Estimates, from a fitted model

Columns: ML-estimated bandgap [eV]; ML-estimated atomic volume [Å³]; ML-estimated room-temperature thermal conductivity [W/(m K)]; ML-estimated formation enthalpy [eV/atom]
Ca12Si17B8O58 is 7.7, 11.14, 2.81, -3.2
Sn5Rb4S12 is 2.2, 27.9, 1.15, -0.9
Cu4TiS3.99Pt0.01 is 1.5, 17.38, 1.73, -0.71
Be0.55Mg0.45O is 8.8, 8.11, 35.6, -3.1
Bi2Te1.8199S1.0632Se0.056I0.02 is 0.32, 31.0, 0.70, -0.23
In0.55Pb0.45Te is 0.53, 32.4, 0.58, -0.39
Pt0.97Se0.03O is 1.1, 12.43, 14.3, -0.43
BaSr0.75Nd2Zn0.25O5 is 4.7, 16.12, 1.24, -3.4
LiMgP0.56V0.44O4 is 3.6, 10.41, 2.76, -2.8
Al0.97Ga0.03P is 2.5, 20.5, 36.1, -0.80
Cu2EuO2 is 2.2, 14.51, 2.13, -1.7
K0.94Rb0.06SrPS4 is 3.8, 26.1, 1.21, -1.4
AlPOSe3 is 3.0, 24.4, 1.97, -1.0
Se0.9S0.1 is 2.0, 27.1, 1.08, 0.01
K4Mg(SiSe3)2 is 3.0, 28.5, 0.74, -1.2
Ba0.6Sr1.4FeAsO6 is 2.2, 13.55, 2.81, -2.4
Gd4Si3Se12 is 2.0, 25.2, 1.05, -1.4
CuTaK2S4 is 2.9, 26.5, 1.22, -1.2
Eu2.7Zn0.3Sb4S9 is 1.4, 25.1, 0.89, -1.0
Ba3Y2P4O16 is 7.1, 14.05, 1.85, -3.3
As2O2.7Se0.3 is 3.2, 16.42, 1.73, -1.2
InBi24O39 is 3.0, 16.43, 1.14, -1.3
RbCdLa3O6 is 4.2, 17.11, 1.44, -3.0
PtLi2Se2 is 1.3, 18.56, 2.00, -0.9
O0.32P3.68V is 0.21, 15.33, 5.9, -0.56
PbRb2Br3Cl3 is 2.3, 32.3, 0.486, -1.4
SnFI is 2.8, 27.1, 0.85, -1.4
Ce4TiS4O4 is 1.2, 18.73, 1.59, -3.1
Pb6Nd2Cs9I15Br12 is 2.3, 43.1, 0.228, -1.5
Co5Ba6Se15 is 0.63, 25.7, 0.68, -1.2
P63 Ce3Ag0.81Sn0.9Ge0.1S7 is 2.0, 23.4, 0.89, -1.7
C3Al2 is 2.2, 10.54, 17.3, -0.01